Machine-learning estimates, not calculations

* L10 platinum manganese (110) deposited on cubic rubidium hexachloroplatinate (111): estimated r2SCAN+rVV10 (remark: this method failed a lab check: work of separation) W_sep 0.97 J/m^2
* tetragonal tin(100) deposited on cubic silicon(111): estimated r2SCAN+rVV10 (remark: this method failed a lab check: work of separation) W_sep 1.9 J/m^2
* trigonal platinum diselenide (0001) deposited on orthorhombic Ca3GeO(110): estimated r2SCAN+rVV10 (remark: this method failed a lab check: work of separation) W_sep 1.13 J/m^2
* cubic tantalum carbide (100) deposited on hexagonal Nb2AlC(0001): estimated r2SCAN+rVV10 W_sep 4.05 J/m^2
* tungsten(110) bonded to B-terminated vanadium diboride (0001): estimated r2SCAN+rVV10 (remark: this method has passed no lab check, and failed one on pairs that react) W_sep 5.56 J/m^2
* cubic zirconium carbide (100) deposited on rhombohedral LiRhO2(10-14): estimated r2SCAN+rVV10 (remark: this method failed a lab check: work of separation) W_sep 1.98 J/m^2
* iridium(001) bonded to B-terminated titanium diboride (0001): estimated r2SCAN+rVV10 (remark: this method has passed no lab check, and failed one on pairs that react) W_sep 5.46 J/m^2
* B2 TiRe(100) deposited on fcc lead(110): estimated r2SCAN+rVV10 W_sep 2.67 J/m^2
* tetragonal molybdenum dioxide (100) deposited on cubic rubidium iodide (110): estimated r2SCAN+rVV10 (remark: this method failed a lab check: work of separation) W_sep 0.29 J/m^2
* cubic titanium cobalt antimonide (110) deposited on hexagonal tungsten disulfide (0001): estimated r2SCAN+rVV10 W_sep 0.62 J/m^2
* F-43m GaP(110) on P63/mmc TlInS2(10-12): estimated r2SCAN+rVV10 W_sep 0.84 J/m^2
* tetragonal Hf2Ge(101) deposited on tetragonal silver aluminum sulfide (110): estimated r2SCAN+rVV10 (remark: this method failed a lab check: work of separation) W_sep 1.85 J/m^2
* orthorhombic LaRh(001) deposited on cubic silicon(100): estimated r2SCAN+rVV10 (remark: this method failed a lab check: work of separation) W_sep 3.06 J/m^2
* cubic Ir3Ge7(110) deposited on monoclinic barium bismuthate (111): estimated r2SCAN+rVV10 (remark: this method failed a lab check: work of separation) W_sep 2.14 J/m^2
* orthorhombic Y3Ge5(001) deposited on CsCl-type NdZn(110): estimated r2SCAN+rVV10 W_sep 2.02 J/m^2
* C2/m TaTe2(20-1) on P63/mmc WSe2(0001): estimated r2SCAN+rVV10 (remark: this method failed a lab check: work of separation) W_sep 0.29 J/m^2